Q: What does ML-r2SCAN+rVV10 give for monoclinic ordered Cd0.4Hg0.2Zn0.4Se [C2, monoclinic]?
A: The formation energy is -0.7 eV per atom.

Task: estimate the ML-r2SCAN+rVV10 result for monoclinic Hf2 S3 [C2/m, monoclinic].
Answer: shear modulus 57 GPa

Q: What does ML-HSE06+SOC give for the interface of In0.3125Ga0.6875Sb with GaAs0.0625Sb0.9375 (substrate: InP(001)) (remark: this method failed a lab check)?
A: The electron barrier from the first layer into the second is 0.2 eV.

Task: estimate the ML-HSE06 result for tetragonal Al1 F7 In2 Mg1 O2 [P4mm, tetragonal].
Answer: electronic permittivity 2.5